Surrogate-model predictions

Q: What does surrogate r2SCAN+rVV10 give for an orthorhombic Sr3Sn2O7(100)/cubic Cu3TaSe4(100) junction?
A: The work of separation is 0.92 J/m².

Q: What does surrogate r2SCAN+rVV10 give for P63/mcm Sc5Si3(0001) on P63/mmc V2AlC(0001)?
A: The work of separation is 4.21 J/m².

Q: What does surrogate r2SCAN+rVV10 give for a cubic Co(110)/cubic Pt(110) junction?
A: The work of separation is 4.41 J/m².

Q: What does surrogate r2SCAN+rVV10 give for a rhombohedral Mo3Te4(10-11)/tetragonal FePt(100) junction?
A: The work of separation is 1.88 J/m².

Q: What does surrogate r2SCAN+rVV10 give for a hexagonal NbB2(10-11)/cubic YIr2(111) junction?
A: The work of separation is 3.33 J/m².

Task: estimate the surrogate r2SCAN+rVV10 result for a cubic Pb(111)/cubic LaRh2(111) junction.
Answer: work of separation 2.27 J/m²

Task: estimate the surrogate r2SCAN+rVV10 result for Fm-3m Ag(110) on P21/c Ba2TiO4(010) (remark: this method failed a lab check: work of separation).
Answer: work of separation 0.61 J/m²

Task: estimate the surrogate r2SCAN+rVV10 result for Cu(111) deposited on Al-ended Ti2AlN(0001) (211 MAX structure) (remark: this method has passed no lab check, and failed one on pairs that react).
Answer: work of separation 3.3 J/m²

Q: What does surrogate r2SCAN+rVV10 give for R-3 ZnPtF6(01-12) on R-3m RbDyS2(10-14)?
A: The work of separation is 0.67 J/m².

Q: What does surrogate r2SCAN+rVV10 give for a hexagonal La(0001)/rhombohedral RbTbSe2(0001) junction (remark: this method failed a lab check: work of separation)?
A: The work of separation is 0.35 J/m².

Task: estimate the surrogate r2SCAN+rVV10 result for Fm-3m Au(100) on P6/mmm HfB2(10-11).
Answer: work of separation 3.05 J/m²

Task: estimate the surrogate r2SCAN+rVV10 result for an orthorhombic TaIrTe4(001)/hexagonal CuS(0001) junction.
Answer: work of separation 0.84 J/m²

Q: What does surrogate r2SCAN+rVV10 give for Fm-3m HgPo(110) on P-3m1 PtSe2(0001)?
A: The work of separation is 0.46 J/m².

Q: What does surrogate r2SCAN+rVV10 give for Fm-3m NdSb(100) on I41/amd Mo2N(001)?
A: The work of separation is 1.8 J/m².

Q: What does surrogate r2SCAN+rVV10 give for Pm-3m TiRu(110) on P63/m Nb3S4(10-10)?
A: The work of separation is 2.34 J/m².

Task: estimate the surrogate r2SCAN+rVV10 result for Co(0001) deposited on TiAl-ended Ti3AlN(001) (antiperovskite structure) (remark: this method has passed no lab check, and failed one on pairs that react).
Answer: work of separation 3.74 J/m²

Task: estimate the surrogate r2SCAN+rVV10 result for a cubic SrTl(110)/orthorhombic SrBi2Ta2O9(110) junction (remark: this method failed a lab check: work of separation).
Answer: work of separation 1.74 J/m²

Task: estimate the surrogate r2SCAN+rVV10 result for an orthorhombic Co2Si(101)/cubic HoRh(100) junction.
Answer: work of separation 4.43 J/m²

Q: What does surrogate r2SCAN+rVV10 give for a cubic Co(100)/rhombohedral RbDyS2(11-20) junction (remark: this method failed a lab check: work of separation)?
A: The work of separation is 1.5 J/m².

Task: estimate the surrogate r2SCAN+rVV10 result for an orthorhombic YGe3(010)/tetragonal Ca2ZnN2(001) junction (remark: this method failed a lab check: work of separation).
Answer: work of separation 1.29 J/m²

Task: estimate the surrogate r2SCAN+rVV10 result for a tetragonal Sn(101)/tetragonal V5Si3(110) junction.
Answer: work of separation 2.82 J/m²

Task: estimate the surrogate r2SCAN+rVV10 result for P4/mmm K2PdCl4(111) on P4/nmm LaOCl(001).
Answer: work of separation 0.27 J/m²

Task: estimate the surrogate r2SCAN+rVV10 result for a cubic ZrW2(100)/cubic ScSe(100) junction.
Answer: work of separation 2.85 J/m²

Task: estimate the surrogate r2SCAN+rVV10 result for Pmmn CuTe(001) on Pnma NiGe(001).
Answer: work of separation 0.66 J/m²

Task: estimate the surrogate r2SCAN+rVV10 result for Pna21 ZnSiN2(010) on R-3m B(01-12).
Answer: work of separation 4.53 J/m²

Task: estimate the surrogate r2SCAN+rVV10 result for a hexagonal Re(10-10)/orthorhombic VB(111) junction.
Answer: work of separation 5.22 J/m²

Task: estimate the surrogate r2SCAN+rVV10 result for a cubic HfRu(100)/rhombohedral SrSn2As2(0001) junction.
Answer: work of separation 2.37 J/m²

Task: estimate the surrogate r2SCAN+rVV10 result for a cubic ScSe(100)/tetragonal Rb2HgO2(101) junction (remark: this method failed a lab check: work of separation).
Answer: work of separation 0.76 J/m²

Task: estimate the surrogate r2SCAN+rVV10 result for a rhombohedral B13C2(01-12)/cubic NiAl(110) junction.
Answer: work of separation 3.11 J/m²

Q: What does surrogate r2SCAN+rVV10 give for a trigonal Co2AlSi2(0001)/hexagonal Si3N4(0001) junction (remark: this method failed a lab check: work of separation)?
A: The work of separation is 3.23 J/m².

Q: What does surrogate r2SCAN+rVV10 give for a cubic ErSb(100)/cubic Fe(100) junction?
A: The work of separation is 2.14 J/m².

Task: estimate the surrogate r2SCAN+rVV10 result for Fd-3m ZrMo2(110) on Pnma YF3(010) (remark: this method failed a lab check: work of separation).
Answer: work of separation 1.04 J/m²